Rough figures, taken from calculations and perturbed at random.

Approximate DFT (r2SCAN) transition level above valence band (0/-1) for a substitutional germanium impurity at the aluminum site next to a substitutional carbon impurity at the oxygen site in corundum (Al2O3): about 4.1 eV.
In approximate PBE0, the transition level above valence band (+1/0) associated with a substitutional gallium impurity at the aluminum site next to a substitutional gallium impurity at the aluminum site in alpha-Al2O3 (R-3c) is about 0.6 eV.
Approximate PBE0 predicts the transition level above valence band (+1/0) for a hydrogen interstitial defect next to a substitutional beryllium impurity at the gallium site in monoclinic Ga2O3 to be 0.8 eV.
We consider the oxygen vacancy in quartz-type GeO2 (remark: at or just beyond a band edge in HSE06), for which the approximate DFT (r2SCAN) transition level above valence band (0/-1) is 4.65 eV.
With approximate PBE0, the transition level above valence band (0/-1) for the beryllium vacancy next to a substitutional lithium impurity at the beryllium site in wurtzite BeO (P63mc) (remark: Li_Be–v_Be can rearrange into a lower defect) is 2.1 eV.
We report the approximate DFT (r2SCAN) transition level above valence band (0/-1) for a copper interstitial defect next to a substitutional silicon impurity at the hafnium site in m-HfO2 as 3.66 eV.
Approximate hybrid DFT (HSE06) predicts the transition level above valence band (+1/0) for the arsenic vacancy in c-AsB (remark: v_As(+1) can rearrange into a lower defect; v_As(0) can rearrange into a lower defect) to be about 0.45 eV.
Question: For an oxygen interstitial in β-Ga2O3, what is the transition level above valence band (0/-2) in approximate DFT (r2SCAN)? Answer: about 2.22 eV.
The transition level above valence band (0/-2) that approximate PBE0 assigns to a substitutional nitrogen impurity at the oxygen site next to a substitutional carbon impurity at the aluminum site in α-Al2O3 is about 6.13 eV.
Here the transition level above valence band (+2/+1) for an oxygen interstitial next to a substitutional hafnium impurity at the yttrium site in cubic O3Y2 (Ia-3) is given by approximate PBE0 as 0.8 eV.
For a hydrogen interstitial defect next to a substitutional chlorine impurity at the selenium site in 2H-Se2W (P63/mmc), the transition level above valence band (0/-1) expected from approximate DFT (r2SCAN) is 0.96 eV.
In this work, the transition level above valence band (-3/-4) for the aluminum vacancy next to a substitutional calcium impurity at the aluminum site in corundum (Al2O3) (remark: Ca_Al–v_Al(-4) may not be converged; Ca_Al–v_Al can rearrange into a lower defect) at the approximate hybrid DFT (HSE06) level is about 3.02 eV.
The predicted transition level above valence band (-2/-4) for a vacancy of Al next to interstitial H in theta-Al2O3 (C2/m) (remark: v_Al–H_i(-4) may not be converged), using approximate PBE0, is about 7.08 eV.
Property: transition level above valence band (+2/+1); system: the boron vacancy next to a substitutional carbon impurity at the nitrogen site in hexagonal BN (remark: C_N–v_B(+2) can rearrange into a lower defect; C_N–v_B(+1) can rearrange into a lower defect; C_N–v_B can rearrange into a lower defect); approximate PBE0 value: 2.8 eV.
For a vacancy of Al next to a vacancy of N in wurtzite AlN (P63mc), the approximate hybrid DFT (HSE06) transition level above valence band (+3/+2) is about 0.02 eV.
For the transition level above valence band (+2/0) for the indium vacancy next to a substitutional nitrogen impurity at the oxygen site in bixbyite In2O3, the approximate hybrid DFT (HSE06) value is 2.42 eV.
